{"compound": "Cd2SeTe(110) covered by Zr3In", "method": "ML-DFT-r2SCAN", "interface energy [J/m²]": -0.11}
{"compound": "AsLaSe3", "space_group": "Pna21", "system": "at T = 300 K", "method": "ML-DFT-r2SCAN", "isotopically pure lattice thermal conductivity [W/(m K)]": 0.85}